Estimates, from a fitted model

Columns: ML-estimated energy gap [eV]; ML-estimated melting temperature [K]; ML-estimated Debye θ [kelvin]; ML-estimated total thermal conductivity [W/(m K)]
AgCl0.99Br0.01: 3.23, 710, 158, 0.83
EuMg$_2$As$_2$: 1.17, 1700, 305, 4.72
AuP$_3$N$_3$Cl$_9$: 2.46, 350, 144, 1.28
Tl$_2$Cu$_2$SiSe$_4$: 1.57, 970, 173, 0.493
Nd3Zr2Cl3O7: 4.64, 2000, 373, 2.60
Cu2CdGeS1.67Se2.33: 1.62, 1100, 252, 1.63
Cs2Mg0.9Zn0.1Sn3Se8: 1.93, 940, 150, 0.52
CeCrOSe$_2$: 0.64, 1700, 280, 1.80
CsP(TiS$_2$)$_2$: 1.02, 1300, 276, 1.16
Zn0.21Cd0.79Se: 1.82, 1500, 196, 3.21
KTbTe2 (R-3m): 2.24, 1600, 187, 1.87
ZnFe2O3.8N0.2: 1.86, 1600, 513, 5.8
Pb$_{0.83}$Ag$_{0.17}$Se: 0.41, 1100, 158, 0.52
Pb(AuS)$_2$: 1.65, 980, 120, 0.87
Ba$_3$Ag$_2$Ge$_2$Se$_8$: 1.90, 1200, 194, 0.486
AgZn$_{0.8}$Fe$_{0.2}$F$_3$: 3.90, 950, 294, 1.25